Surrogate-model predictions

We ran ML-estimated HSE06 on a ruthenium substitutional adjacent to a copper interstitial defect in cubic carbon [#227] and found that its Eb (EF at the VBM, > 0 is attractive) is -1.25 eV. When lutetium substituting for hafnium adjacent to selenium substituting for oxygen in ferroelectric orthorhombic hafnium(IV) oxide is calculated with estimated HSE06, the Eb ((Lu_Hf–Se_O) (q = +5) from Lu_Hf (q = -1) + Se_O (q = +6), > 0 is attractive) is 1.42 eV. When zinc substituting for yttrium adjacent to zirconium substituting for yttrium in bixbyite yttrium sesquioxide is calculated with surrogate HSE06, the Eb ((Zn_Y–Zr_Y) (q = +2) from Zn_Y (q = +1) + Zr_Y (q = +1), > 0 is attractive) is 0.1 eV. When Nb on Ga's site next to S on O's site in β-Ga2O3 [C2/m] is calculated with estimated HSE06 (remark: shallow levels aren't counted), the (6+/4+) level relative to the valence band maximum is 0.75 eV. When a sulfur substitutional adjacent to a nickel interstitial defect in diamond cubic elemental silicon [#227] is calculated with surrogate HSE06 (remark: shallow levels aren't counted), the (2+/+) level relative to the valence band maximum is 0.39 eV. When silver substituting for zinc adjacent to calcium substituting for zinc in cubic zinc monosulfide is calculated with surrogate HSE06, the Eb (EF at midgap, > 0 is attractive) is 0.04 eV. We ran ML-estimated HSE06 on arsenic substituting for silicon adjacent to a chromium interstitial defect in 4H-carborundum (remark: shallow levels aren't counted) and found that its (+/0) level relative to the valence band maximum is 2.47 eV. When boron substituting for silicon adjacent to zinc substituting for silicon in alpha-quartz silicon(IV) oxide is calculated with ML-predicted HSE06, the Eb ((B_Si–Zn_Si) (q = -3) from B_Si (q = -1) + Zn_Si (q = -2), > 0 is attractive) is -1.76 eV. We ran ML-predicted HSE06 on iodine substituting for oxygen adjacent to lithium substituting for zirconium in monoclinic hafnium zirconate [#7] (an ordered alloy) and found that its Eb (neutral defects, > 0 is attractive) is 6.87 eV. When Zn on Al's site next to interstitial C in wurtzite AlN [P63mc] is calculated with estimated HSE06 (remark: shallow levels aren't counted), the (3+/+) level relative to the valence band maximum is 1.46 eV. When strontium substituting for titanium adjacent to an oxygen vacancy in anatase (titanium(IV) oxide) is calculated with ML-estimated HSE06 (remark: shallow levels aren't counted), the (2+/0) level's depth below the conduction band minimum is 2.44 eV. We ran surrogate HSE06 on tungsten substituting for zirconium adjacent to an iron interstitial defect in monoclinic zirconium(IV) oxide [#14] and found that its Eb (EF at the CBM, > 0 is attractive) is 0.65 eV. We ran ML-predicted r²SCAN on S migration by the vacancy mechanism in Ti [P63/mmc] (hcp, on Ti's site, paired with a vacancy of Ti) and found that its migration barrier is 1.19 eV. When C on N's site next to Ca on Ga's site in wurtzite GaN [P63mc] is calculated with ML-estimated HSE06 (remark: shallow levels aren't counted), the (4+/2+) level relative to the valence band maximum is 0.62 eV. When carbon substituting for boron adjacent to a vanadium interstitial defect in c-boron nitride is calculated with ML-HSE06 (remark: shallow levels aren't counted), the (+/0) level relative to the valence band maximum is 3.71 eV. When fluorine substituting for selenium adjacent to a chromium interstitial defect in 2H-tungsten(IV) selenide [#194] is calculated with ML-estimated HSE06, the Eb ((F_Se–Crᵢ) (q = +1) from F_Se (q = 0) + Crᵢ (q = +1), > 0 is attractive) is 0.99 eV.